ML estimates for possibly hypothetical materials

formula  space group  functional  remark  result
amorphous (TiO2)0.597(SiO2)0.298(Sc2O3)0.105  -  ML-r²SCAN  a learned potential made the glass  predicted energy gap including band tails 3.0 eV
NdN  P63mc  ML-r²SCAN  -  static dielectric constant κ 16